Approximate values from a learned model for materials that may not exist (not calculations):

Formula; Functional; Remark; Unrelaxed interfacial separation energy per unit area [J m⁻²]
crystalline TaN–amorphous HfSiO4 interface, interfacial oxygen 4.5 nm⁻²; ML-r2SCAN; a learned potential made the glass; 2.05
largely disordered HfPt–amorphous HfO2 interface; ML-r2SCAN; a learned potential made the glass; 4.10
BaBi–amorphous Al2O3 interface; ML-r2SCAN; a learned potential made the glass; 1.39
largely disordered LaSn–amorphous HfO2 interface; ML-r2SCAN; a learned potential made the glass; 2.79
TiPb on amorphous Al2O3; ML-r2SCAN; a learned potential made the glass; 0.59
Pt3Pd on amorphous SiO2; ML-r2SCAN; a learned potential made the glass; 0.43
crystalline Ti3OsN4 on amorphous HfO2; ML-r2SCAN; a learned potential made the glass; 2.07
crystalline Nb3ZrN4–amorphous HfO2 interface; ML-r2SCAN; a learned potential made the glass; 2.09
Zr3Pb–amorphous SiO2 interface; ML-r2SCAN; a learned potential made the glass; 0.99
Ti3Pt on amorphous HfSiO4 with 7 O/nm² between them; ML-r2SCAN; a learned potential made the glass; 2.32
LuZr–amorphous Al2O3 interface; ML-r2SCAN; a learned potential made the glass; 3.88
crystalline Ir3Ru–amorphous Al2O3 interface; ML-r2SCAN; a learned potential made the glass; 1.28